* YScCrB5 (space group Pm), (10-1) surface: ML-r2SCAN work function φ 3.59 eV
* amorphous Sb16Te48Se36: ML-r²SCAN+rVV10 (remark: a learned potential made the glass) elastic modulus (E) 18.8 GPa
* CdZn2S3 (space group C2/m): ML-r2SCAN (remark: without LO-TO splitting) maximum zone-center phonon frequency (no LO-TO splitting) 330 cm^-1
* Ti3Mg4Ge3O16 (space group No. 166), at 300 K: ML-r2SCAN κ_lat without phonon-isotope scattering 6.1 W/(m·K)
* Al2BeS4 (space group No. 121), Ga_Al: ML-r²SCAN with HSE06 band edges (remark: further charges may be stable) ε(−/0) − Ev 3.83 eV
* CaBC5 (space group Amm2), (115) surface: ML-r2SCAN work function φ 3.09 eV
* CuZn(110) on Sc2Si2O7(110) (thortveitite structure): ML-r²SCAN+rVV10 (remark: this method failed a lab check) work of separation W_sep 0.61 J/m^2
* CsK2ScAs2O8 (space group No. 164), at 300 K: ML-r2SCAN κ_lat without phonon-isotope scattering 1.38 W/(m·K)
* LiCl(100)/BP(110) interface: ML-r²SCAN+rVV10 (remark: this method failed a lab check) work of separation W_sep 0.21 J/m^2
* MnZn3Te4 (space group No. 215), N_Te, in the growth that favours it most: ML-r²SCAN+rVV10 with HSE06 band edges (remark: further charges may be stable) E_form (EF at midgap) 1.62 eV
* Fm-3m SnTe(110) on F-43m ZnS(110): ML-r²SCAN+rVV10 with HSE06 band edges valence band offset ΔEv (positive if lower in ZnS) 1.99 eV
* MgCu2 contact to GaSb(110): ML-r²SCAN with HSE06 band edges (remark: this method failed a lab check) Ec − EF at the interface 0.29 eV